Estimated by a model fitted to DFT

hexagonal Hf(10-11) deposited on SnSe(100) (Pnma); ML-predicted r²SCAN+rVV10 (remark: this method failed a lab check: work of separation); work of separation 2.52 J/m2
kagome CoSn(10-10) deposited on orthorhombic Ru4Si3(001); ML-predicted r²SCAN+rVV10; work of separation 4.29 J/m2
tetragonal CuInS2(103) deposited on cubic AlP(110); ML-predicted r²SCAN+rVV10; work of separation 1.15 J/m2
Li2CO3(001) with an Os(0001) overlayer; ML-predicted r²SCAN+rVV10 (remark: this method failed a lab check: a work of adhesion's change between two substrates); work of separation 0.46 J/m2
trigonal BaSb2O6(10-11) deposited on orthorhombic YFeO3(100); ML-predicted r²SCAN+rVV10; work of separation 1.44 J/m2
β′-TaRu(111) deposited on cubic GaP(100); ML-predicted r²SCAN+rVV10 (remark: this method failed a lab check: work of separation); work of separation 3.59 J/m2
tetragonal TiAl(110) deposited on tetragonal CuAl2(101); ML-predicted r²SCAN+rVV10; work of separation 2.76 J/m2
P-3m1 TiSe2(0001) on P4/mbm Hf3Ge2(100); ML-predicted r²SCAN+rVV10; work of separation 1.84 J/m2
tetragonal TiGa3(101) deposited on orthorhombic Cu3Ge(100); ML-predicted r²SCAN+rVV10; work of separation 2.55 J/m2
orthorhombic Sb2Se3(100) deposited on cubic Li2Te(110); ML-predicted r²SCAN+rVV10; work of separation 0.25 J/m2
D022 NbGa3(001) deposited on loellingite FeAs2(101); ML-predicted r²SCAN+rVV10 (remark: this method failed a lab check: work of separation); work of separation 2.48 J/m2
orthorhombic K2PtS2(001) deposited on cubic MgTe2(100); ML-predicted r²SCAN+rVV10; work of separation 0.34 J/m2